compound & space group & functional & result \\
\hline
WRu$_2$Ir & Cmcm, orthorhombic & ML-r2SCAN & reflectance (633 nm) 59.5 % \\
Ag$_7$Si & C2/m, monoclinic & ML-r2SCAN & reflectance (450 nm) 66.6 % \\